# Output of a DFT surrogate for real and hypothetical materials (not calculations)

[ML-DD-RSH-CAM] SrInTaO6 [No. 81], O vacancy defect (remark: further charges may be stable): (+1/0) defect level above the top of the valence band = 2.7 eV
[ML-r²SCAN] Ni5RhPt6 [Immm]: plasma energy = 5.5 eV